La2Hf2O7 (C2/m)
functional: ML-r2SCAN meta-GGA
vibrational free energy at 600 K: -83 meV/atom

LaIr (Pm-3m)
functional: ML-r2SCAN meta-GGA
vibrational free energy at 600 K: -260 meV/atom

In9Ga9As12P8 (I-42m)
functional: ML-r2SCAN+rVV10
vibrational free energy at 600 K: -151 meV/atom

Sr3In4Ga2As6 (P2/m)
functional: ML-r2SCAN meta-GGA
vibrational free energy at 600 K: -196 meV/atom

YNbO4 (P2/c)
functional: ML-r2SCAN meta-GGA
vibrational free energy at 600 K: -38 meV/atom

PuSc7Ti9Al7O41 (P2_1)
functional: ML-r2SCAN meta-GGA
vibrational free energy at 600 K: -13 meV/atom

Cs2ZrSn3PdPb2 (Pmm2)
functional: ML-r2SCAN meta-GGA
vibrational free energy at 600 K: -270 meV/atom

KBiSe2 (R-3m)
functional: ML-r2SCAN+rVV10
vibrational free energy at 600 K: -227 meV/atom